Machine-learning estimates, not calculations

When the Si-Fe pair (Si_Ge–Fe_i) in alpha-Ge is calculated with surrogate HSE06 hybrid DFT (remark: shallow levels aren't counted), the trap level Et − Ev (0/+) is 0.46 eV.

When Ba on Al's site next to Zr on Al's site in rhombohedral LaAlO3 (R-3c) is calculated with ML-estimated HSE06 hybrid DFT, the E_bind (Ba_Al′ + Zr_Al^• -> (Ba_Al-Zr_Al)^×, energy cost of separating the pair) is 0.23 eV.

When B on Ca's site next to Zn on Ca's site in CaF2 (Fm-3m) is calculated with ML-HSE06 hybrid DFT, the E_bind (B_Ca^• + Zn_Ca^× -> (B_Ca-Zn_Ca)^•, energy cost of separating the pair) is 0.56 eV.

When migration of the As interstitial in cuprite Cu2O (Pn-3m, #224) (charge state -1) is calculated with surrogate r2SCAN meta-GGA, the migration barrier is 0.64 eV.

When the Be-F pair (Be_Si–F_i) in alpha-quartz SiO2 is calculated with estimated HSE06 hybrid DFT, the E_bind (Fermi energy at mid-gap, energy cost of separating the pair) is -0.34 eV.

When the Cu-H pair (Cu_i–H_i) in molybdenite (MoS2) (P6_3/mmc, #194) is calculated with ML-estimated HSE06 hybrid DFT, the E_bind (Fermi energy at the valence band edge, energy cost of separating the pair) is -0.27 eV.

When F on O's site next to interstitial Cu in anatase TiO2 (I41/amd) is calculated with ML-predicted HSE06 hybrid DFT, the E_bind (F_O^• + Cu_i^• -> (F_O-Cu_i)^••, energy cost of separating the pair) is -0.07 eV.

We ran estimated HSE06 hybrid DFT on B on Zn's site next to a vacancy of O in wurtzite ZnO (P63mc) and found that its E_bind (neutral defects, energy cost of separating the pair) is -0.21 eV.